These calculated values have been blurred a little, so none is exact

monoclinic HfO2, Sc substituting for Hf with the S-on-O substitution as its nearest neighbour; approximate HSE06 (remark: a level of S_O–Sc_Hf may be missing); neutral complex dissociation energy 1.97 eV
HfZrO4 (Pc), C_O-Ga_Hf complex, an ordered alloy; approximate HSE06; transition level above valence band (+3/+1) 3.14 eV
wurtzite AlN, Be on Al's site next to a vacancy of Al; approximate HSE06 (remark: Be_Al–v_Al can rearrange into a lower defect; v_Al can rearrange into a lower defect); fixed-charge binding energy (q = 0) 0.56 eV
silicon, In on Si's site next to interstitial O; approximate HSE06; transition level above valence band (+1/0) 0.28 eV
β-Ga2O3, complex of N on the O site and Zr substituting for Ga; approximate HSE06; transition level above valence band (+1/0) 1.7 eV
4H-SiC, 1NN complex of As on the Si sublattice with the Cl_C substitutional defect; approximate HSE06; energy released by the reaction As_Si(+1) + Cl_C(+2) → As_Si–Cl_C(+3) -1.01 eV
LiTaO3, Pt_int^+2, rhombohedral; approximate r2SCAN; migration enthalpy (in all three dimensions) 0.99 eV
SnO2 (P42/mnm), Sc_Sn-V_Sn pair in charge state -5, rutile; approximate HSE06 (remark: r2SCAN's barrier changed by -0.33 eV from the smaller supercell to the larger, so it may not be converged in the cell's size; The guest and the vacancy have formal charges of one sign, so they may repel, and be kept together only by the definition); migration enthalpy (in all three dimensions) 2.27 eV
h-BN (P63/mmc), one Mg atom in place of a host B atom as a nearest neighbour of Mg on the B sublattice; approximate HSE06 (remark: Mg_B–Mg_B(+2) can rearrange into a lower defect; the host may rearrange around Mg_B–Mg_B(+2); the host may rearrange around Mg_B–Mg_B(+1); Mg_B–Mg_B can rearrange into a lower defect); energy of the +2/+1 transition above the valence band top 0.1 eV
alpha-quartz SiO2, substitutional Al on the Si sublattice next to As on the Si site; approximate HSE06; binding energy (positive if they attract) (Al_Si(-1) + As_Si(-1) → Al_Si–As_Si(-2)) -0.68 eV
diamond (C), substitutional Ge on the C site and the Al_C substitutional defect on neighbouring sites; approximate HSE06; position of the +1/0 level above the VBM 1.96 eV
β-Si3N4, Si occupying one N site paired with P on the Si sublattice at nearest-neighbour distance; approximate HSE06 (remark: P_Si–Si_N(-1) can rearrange into a lower defect; P_Si–Si_N(-2) can rearrange into a lower defect; P_Si–Si_N can rearrange into a lower defect); transition level above valence band (-1/-2) 4.74 eV